Machine-learning estimates, not calculations

ML-estimated hybrid DFT (HSE06) predicts that the C_P–Sn_Ga pair in zincblende gallium phosphide has a binding energy (positive if they attract) (between neutral defects) of 2.83 eV.
ML-predicted hybrid DFT (HSE06) gives the Ba_Hf–O_i pair in baddeleyite-type hafnium oxide (remark: shallow levels aren't counted) a transition level above valence band (+1/0) of 0.84 eV.
ML-predicted hybrid DFT (HSE06) predicts that the Sn_Zr–O_i pair in monoclinic zirconia (remark: shallow levels aren't counted) has a transition level above valence band (-2/-4) of 4.33 eV.
ML-predicted DFT (r2SCAN) predicts that cadmium diffusing interstitially in diamond-cubic carbon (charge state 0) has a migration barrier of 3.7 eV.
ML-hybrid DFT (HSE06) gives the Mn_Zr–Ti_Hf pair in HZO (HfZrO4) in Pc (alloy with ordered site occupancy) (remark: shallow levels aren't counted) a transition level above valence band (-3/-4) of 4.79 eV.
ML-predicted hybrid DFT (HSE06) gives the As_O–O_i pair in quartz (silica) in P3_221 a binding energy (positive if they attract) (As_O(-1) + O_i(0) → As_O–O_i(-1)) of 3.5 eV.
surrogate hybrid DFT (HSE06) predicts that the Na_Ge–Y_Ge pair in hexagonal germanium dioxide has a binding energy (positive if they attract) (Na_Ge(-1) + Y_Ge(0) → Na_Ge–Y_Ge(-1)) of 2.06 eV.
ML-hybrid DFT (HSE06) gives the H_i–Ni_i pair in wurtzite aluminum nitride a binding energy (positive if they attract) (H_i(+1) + Ni_i(+1) → H_i–Ni_i(+2)) of -0.48 eV.
ML-predicted hybrid DFT (HSE06) gives the Y_Ga–F_i pair in α-gallium nitride (remark: shallow levels aren't counted) a transition level below conduction band (+1/0) of 2.58 eV.
ML-estimated hybrid DFT (HSE06) predicts that the C_B–Sn_B pair in h-boron nitride has a binding energy (positive if they attract) (between neutral defects) of 2.01 eV.
ML-estimated hybrid DFT (HSE06) predicts that the N_O–Li_i pair in cassiterite (tin dioxide) (remark: shallow levels aren't counted) has a transition level above valence band (+5/+1) of 0.5 eV.
ML-estimated hybrid DFT (HSE06) gives Li migration by the vacancy mechanism in In2O3 in Ia-3 (bixbyite, on In's site, paired with a vacancy of In, charge -5) a migration barrier of 1.52 eV.
estimated hybrid DFT (HSE06) predicts that Al on Si's site next to Au on Si's site in diamond cubic Si in Fd-3m has a binding energy (positive if they attract) (Fermi level at mid-gap) of 0.76 eV.
ML-predicted DFT (r2SCAN) gives Ga migration by the vacancy mechanism in ZrN in Fm-3m (rock-salt, on N's site, paired with a vacancy of N) a migration barrier of 3.9 eV.
ML-predicted hybrid DFT (HSE06) predicts that Be on Al's site next to Si on Al's site in α-Al2O3 in R-3c (remark: shallow levels aren't counted) has a transition level above valence band (0/-2) of 7.36 eV.
ML-predicted hybrid DFT (HSE06) predicts that N on O's site next to Se on O's site in InGaZnO4 in P2/m (an ordered alloy) has a binding energy (positive if they attract) (N_O(0) + Se_O(0) → N_O–Se_O(0)) of 0.08 eV.